Estimates from a network trained on simulations (not calculations)

We ran ML-r2SCAN+rVV10 on hafnium carbide (100)/ruthenium dioxide (110) (remark: this method failed a lab check) and found that its work of separation is 2.00 J/m2.

When C3 Sc4 [#220] is calculated with ML-r2SCAN (remark: without LO-TO splitting), the maximum zone-center phonon frequency (no LO-TO splitting) is 594 1/cm.

We ran ML-r2SCAN+rVV10 on Ag1 Cd2 S2 Sc1 Se2 [#8] and found that its compression modulus is 56 GPa.

When BL NiS is calculated with ML-r2SCAN+rVV10 (remark: this method failed a lab check), the work of separation is 0.454 J/m2.